Machine-learning estimates for materials that may not exist (not simulated directly):

1. AlPd3 in #221: ML-r²SCAN equivalent Debye temperature for the first phonon frequency moment 310 K
2. S2Sc2Te in #71: ML-r2SCAN+rVV10 equivalent Debye temperature for the first phonon frequency moment 377 K
3. Si4WY in #55: ML-r²SCAN equivalent Debye temperature for the first phonon frequency moment 485 K
4. TmGa3Yb4O12 in Pm: ML-r²SCAN equivalent Debye temperature for the first phonon frequency moment 632 K
5. Ge3PtSr in #107: ML-r²SCAN equivalent Debye temperature for the first phonon frequency moment 256 K
6. BaO6RuTe in #149: ML-r²SCAN equivalent Debye temperature for the first phonon frequency moment 682 K
7. AgScSe3Zn in #8: ML-r2SCAN+rVV10 equivalent Debye temperature for the first phonon frequency moment 273 K
8. Cr4SnTe7 in P-3m1: ML-r2SCAN+rVV10 equivalent Debye temperature for the first phonon frequency moment 244 K
9. CuGa2NaSe2Te2 in #5: ML-r2SCAN+rVV10 equivalent Debye temperature for the first phonon frequency moment 263 K
10. apatite-type FO12Sr5V3: ML-r²SCAN equivalent Debye temperature for the first phonon frequency moment 656 K
11. Co3S3Te4Tl in #187: ML-r2SCAN+rVV10 equivalent Debye temperature for the first phonon frequency moment 322 K
12. BeSb2Te4 in #166: ML-r2SCAN+rVV10 equivalent Debye temperature for the first phonon frequency moment 247 K
13. Ac2BaTe4 in #63: ML-r2SCAN+rVV10 equivalent Debye temperature for the first phonon frequency moment 157 K
14. GeTe4Y2 in #227: ML-r2SCAN+rVV10 equivalent Debye temperature for the first phonon frequency moment 206 K
15. BaInPt in #198: ML-r²SCAN equivalent Debye temperature for the first phonon frequency moment 169 K
16. InLiO2 in #194: ML-r²SCAN equivalent Debye temperature for the first phonon frequency moment 616 K
17. AuLiO in #26: ML-r2SCAN+rVV10 equivalent Debye temperature for the first phonon frequency moment 581 K
18. K4S4Sn in #114: ML-r²SCAN equivalent Debye temperature for the first phonon frequency moment 296 K
19. BaGa3NiScY in #107: ML-r²SCAN equivalent Debye temperature for the first phonon frequency moment 259 K
20. BiSbS3 in P21/m: ML-r²SCAN equivalent Debye temperature for the first phonon frequency moment 294 K
21. BBaO4Tl in #11: ML-r2SCAN+rVV10 equivalent Debye temperature for the first phonon frequency moment 761 K
22. Cs2NaPaTe4 in #10: ML-r2SCAN+rVV10 equivalent Debye temperature for the first phonon frequency moment 166 K
23. CdMg2Se5Zn2 in #119: ML-r2SCAN+rVV10 equivalent Debye temperature for the first phonon frequency moment 314 K
24. Cs2Ni3S4 in #69: ML-r2SCAN+rVV10 equivalent Debye temperature for the first phonon frequency moment 381 K